Estimates, from a fitted model

For each compound: ML-estimated hardness [gigapascals]; ML-estimated bulk modulus [GPa]; ML-estimated volume per atom [Å³ per atom]; ML-estimated thermal conductivity [W/(m K)]; ML-estimated elastic modulus [gigapascals]
GaTeF<sub>7</sub> 2.5 22.3 14.00 1.33 40
ZrCo<sub>3</sub> 5.4 165 13.20 24.4 150
Ni<sub>1.01</sub>Co<sub>0.99</sub>B 11 251 8.81 21.5 290
cobalt(III) oxide (Co<sub>2</sub>O<sub>3</sub>) 16 236 8.95 17.2 290
BeO<sub>4</sub>PRb 5.4 60 13.12 2.95 100
Hf<sub>3</sub>Pt<sub>2</sub> 6.9 174 19.06 6.9 140
Sc<sub>2</sub>Fe<sub>0.92</sub>Y<sub>0.08</sub>Ir<sub>5</sub>B<sub>2</sub> 11 260 13.38 6.7 290
CsAsK<sub>2</sub>O<sub>4</sub> 1.5 33.9 19.21 1.13 35
Zr0.65V0.35C 29 230 11.67 17.0 410
Na7NbAs4 2.4 26.5 25.2 1.47 36
Ni<sub>0.3</sub>Co<sub>0.7</sub> 1.5 190 11.00 124 220
Cu<sub>2</sub>Zn<sub>0.89</sub>Co<sub>0.11</sub>SnS<sub>4</sub> 3.1 72 20.0 3.53 77
dichromium carbide (Cr<sub>2</sub>C) 15 242 9.58 10.1 330
Fe<sub>2.01</sub>Mn<sub>0.027</sub>Ru<sub>0.003</sub>Mo<sub>2.98</sub>O<sub>8</sub> 6.2 142 11.13 4.73 150
EuCeCuSe<sub>3</sub> 2.0 50.1 25.0 1.21 67
Sc<sub>0.95</sub>Yb<sub>0.05</sub>LaO<sub>3</sub> 9 172 13.31 4.03 220
Ga<sub>2</sub>HgSe<sub>3</sub>S (P1, no. 1) 2.2 42.1 24.5 1.13 55
LuMg2Cu9 5.1 107 14.19 59 120
Y<sub>0.06</sub>La<sub>0.94</sub>AuO<sub>3</sub> 5.7 121 14.94 2.85 130
TbAsS 3.4 95 20.6 2.70 130
Nb<sub>0.9</sub>Ir<sub>0.1</sub> (Im-3m, no. 229) 4.4 201 17.51 27.5 170
La<sub>3</sub>Co<sub>0.25</sub>Cu<sub>0.75</sub>GeSe<sub>7</sub> 3.8 57 25.3 0.84 71
Ti<sub>2</sub>SiC 5.3 179 12.76 38.1 300
CsAu<sub>5</sub> 1.4 78 22.3 36.6 56